This document contains no calculations or measurements, only machine-learned estimates of what each named method would give. Some random noise has been added.

Method: ML-DFT-HSE06; property: E_b for neutral defects (isolated defects minus complex); structure: a defect pair of a Se substitutional on N and an As substitutional on Ga (Se_N–As_Ga) in alpha-gallium nitride; value: -0.1 eV.
Using ML-DFT-r2SCAN, we find that the relaxed work of adhesion for TaSi2(10-11) coated with Pb(001), with N at a coverage of 3/4 ML at the boundary (remark: not checked against measurements) is about 0.64 J/m2.
The predicted binding energy (positive if they attract) (between neutral defects) for the Zn–As complex (Zn<sub>Al</sub>–As<sub>O</sub>) in θ-Al<sub>2</sub>O<sub>3</sub>, using ML-DFT-HSE06, is 1.8 eV.
Q: What is the ML-DFT-r2SCAN energy of segregation (dopant at the optimal interface site minus dopant in the semiconductor) for the N-on-Si substitution at the ScGe (CrB type)/Si(100) interface (remark: an idealized interface)? A: -3.3 eV.
Property: interstitial-to-cluster binding energy; system: a single Na interstitial attached to a vacancy whose nearest neighbours include four Sb in diamond cubic silicon (No. 227) (remark: all defects neutral); ML-DFT-HSE06 value: 1.5 eV.
The ML-DFT-HSE06 binding energy (energy released on pairing) for neutral pair from neutral constituents for a Cd–Pd defect pair (Cd(Ge)–Pd(i)) in zinc-blende Si0.5Ge0.5 (F-43m, ordered alloy phase) is 1.9 eV.
Our ML-r2SCAN+rVV10 estimate of the relaxed adhesion energy (work per area to split the interface, minimized over which surface keeps the impurity) for Cu(111) on YTaO4(010) with an amount of C equivalent to 1/4 ML between them (remark: this method failed a lab check: a work of adhesion's change between two substrates) is about 0.5 J/m2.
For a defect pair of a Ru substitutional on Ca and the Hf interstitial in cubic calcium fluoride, we find the ML-DFT-HSE06 binding energy of the complex (neutral defects, > 0 is attractive) to be about 4.4 eV.
We report the ML-r2SCAN+rVV10 relaxed work of separation for W(110) deposited over 11.9 N atoms per square nanometre on B-ended ScB2(11-21) (remark: this method has passed no lab check, and failed one on pairs that react) as 3.4 J/m2.
The short answer is that the ML-DFT-r2SCAN relaxed work of separation (cost per unit area of detaching the film, with the impurity on the more favourable face) for Al(001) in contact with rutile-structured TiO2(110) across an interface containing H at an areal density of 11.5 nm^-2 (remark: not checked against measurements) is 0.9 J/m2.
For the complex formed by interstitial hafnium and interstitial chlorine in diamond cubic elemental silicon, the binding energy E_b (neutral defects, positive means attraction) expected from ML-DFT-HSE06 is 1.0 eV.
According to ML-DFT-HSE06, the binding energy (positive if they attract) (between neutral defects) for a Be atom occupying a Cd lattice site adjacent to Na in an interstitial position in cubic cadmium telluride equals 0.28 eV.
Question: For a single Au interstitial at the interface of Si(100) with an overlayer of a-Sc0.6La0.4O1.5 (remark: an idealized interface; a learned potential made the glass), what is the dopant segregation energy (positive if the dopant prefers the semiconductor interior to every interface site) in ML-DFT-r2SCAN? Answer: -1.20 eV.
Using ML-DFT-HSE06, we find that the pair binding energy for monolayer MoSe2 containing Bi at a site normally held by Mo and substitutional Sn on the Mo site as nearest neighbours (remark: all defects neutral) is 0.7 eV.
For Mg on the Ge sublattice located at the Ge(111)/Li boundary (remark: an idealized interface), the interfacial segregation energy (energy at the preferred interface site, taking the semiconductor interior as zero) expected from ML-DFT-r2SCAN is -1.11 eV.
Question: For the a-Si0.6Ca0.4O1.16N0.29/SiGe(100) interface with B substituting for Si (remark: an idealized interface; a learned potential made the glass), what is the segregation energy per dopant atom in ML-DFT-r2SCAN? Answer: -0.8 eV.
Checked the ML-DFT-HSE06 pairing energy for neutral defects (energy cost of separating the pair) for a Be atom occupying a Si lattice site neighboring a Mn atom occupying a Si lattice site in zircon-type hafnium silicate and got 2.0 eV.
